1. trigonal RbNaSiF6 in P312, no. 149: ML-DFT-r2SCAN distance to the next valence band 0.00 eV